Machine-learning estimates, not calculations

estimated r²SCAN gives vacancy-mediated selenium diffusion on the nitrogen sublattice in zincblende boron nitride (charge state +2) a migration barrier of 7.18 eV.
ML-estimated HSE predicts that C(i) diffusion in zircon-type ZrSiO4 (charge state +2) has a migration barrier of 1.81 eV.
ML-estimated HSE gives Al(i) diffusion in monoclinic hafnium oxide (charge state +1) a migration barrier of 2.63 eV.
surrogate r²SCAN gives Se migration by the vacancy mechanism in MgO (space group Fm-3m) (rock-salt, on O's site, paired with a vacancy of O, charge 0) a migration barrier of 4.8 eV.
ML-HSE gives Ag migration by the interstitial mechanism in Al2O3 (space group R-3c) (corundum, charge 0) a migration barrier of 1.27 eV.
estimated r²SCAN predicts that Ta migration by the interstitial mechanism in HfSiO4 (space group I41/amd) (zircon-type, charge +4) has a migration barrier of 0.86 eV.
ML-r²SCAN gives Hf(i) diffusion in zincblende zinc sulfide (charge state +4) a migration barrier of 1.86 eV.
ML-estimated r²SCAN predicts that interstitial vanadium diffusion in 4H-silicon carbide (charge state 0) has a migration barrier of 2.78 eV.
ML-estimated r²SCAN gives La(i) diffusion in gallium antimonide (charge state +3) a migration barrier of 1.31 eV.
ML-estimated r²SCAN gives Mo(i) diffusion in garnet YAG (charge state +2) a migration barrier of 1.2 eV.
estimated r²SCAN predicts that La migration by the vacancy mechanism in Ga2O3 (space group C2/m) (β-phase, on Ga's site, paired with a vacancy of Ga, charge -3) has a migration barrier of 2.28 eV.
surrogate r²SCAN predicts that interstitial vanadium diffusion in zincblende boron arsenide (charge state 0) has a migration barrier of 2.64 eV.
surrogate r²SCAN gives vacancy-mediated rhenium diffusion on the platinum sublattice in platinum a migration barrier of 1.63 eV.
ML-estimated r²SCAN predicts that Si(i) diffusion in diamond-cubic carbon (charge state +2) has a migration barrier of 2.67 eV.
ML-HSE gives Pd migration by the interstitial mechanism in TiO2 (space group I41/amd) (anatase, charge 0) a migration barrier of 0.87 eV.
estimated r²SCAN predicts that vacancy-mediated ruthenium diffusion on the silicon sublattice in silicon (charge state -1) has a migration barrier of 1.43 eV.
ML-estimated r²SCAN predicts that F migration by the interstitial mechanism in Sc2O3 (space group Ia-3) (bixbyite, charge +1) has a migration barrier of 2.27 eV.
ML-estimated r²SCAN gives vacancy-mediated nitrogen diffusion on the arsenic sublattice in aluminum arsenide (charge state +3) a migration barrier of 2.2 eV.
surrogate HSE gives Nb(i) diffusion in zinc telluride (charge state +5) a migration barrier of 1.72 eV.
ML-HSE gives vacancy-mediated scandium diffusion on the zirconium sublattice in tetragonal zirconia (charge state -5) a migration barrier of 3.01 eV.
ML-predicted HSE predicts that P(i) diffusion in gallium nitride (charge state +1) has a migration barrier of 1.39 eV.
ML-estimated r²SCAN gives B(i) diffusion in aluminum nitride (charge state +1) a migration barrier of 1.24 eV.
ML-estimated r²SCAN gives Mn migration by the vacancy mechanism in TaN (space group P-6m2) (WC-type, on N's site, paired with a vacancy of N) a migration barrier of 4.59 eV.
surrogate r²SCAN predicts that W migration by the interstitial mechanism in GaP (space group F-43m) (zinc-blende, charge +2) has a migration barrier of 1.43 eV.
ML-r²SCAN gives vacancy-mediated arsenic diffusion on the selenium sublattice in zinc selenide (charge state -1) a migration barrier of 2.29 eV.
ML-estimated r²SCAN predicts that Nb(i) diffusion in indium phosphide (charge state +1) has a migration barrier of 1.13 eV.
ML-HSE gives Br migration by the interstitial mechanism in SnO (space group P4/nmm) (tetragonal, charge +1) a migration barrier of 0.74 eV.
ML-predicted r²SCAN predicts that Al(i) diffusion in fluorite-type calcium fluoride (charge state -1) has a migration barrier of 0.9 eV.
ML-r²SCAN predicts that C migration by the interstitial mechanism in Ge (space group Fd-3m) (diamond-cubic, charge -2) has a migration barrier of 0.67 eV.
estimated r²SCAN predicts that Co(i) diffusion in cuprite cuprous oxide (charge state +1) has a migration barrier of 0.71 eV.
estimated r²SCAN predicts that As(i) diffusion in rhombohedral lanthanum aluminate (charge state +5) has a migration barrier of 2.49 eV.
estimated HSE gives B migration by the interstitial mechanism in LiTaO3 (space group R3c) (rhombohedral, charge +1) a migration barrier of 1.22 eV.